Estimates for ideal, clean interfaces

- hexagonal MoP (0001) deposited on cubic LaRu2 (100): ML-r2SCAN+rVV10 work of separation 4.1 J m⁻²
- Pm-3m NiAl(111) on P21/m TaSe3(001): ML-r2SCAN+rVV10 work of separation 1.6 J m⁻²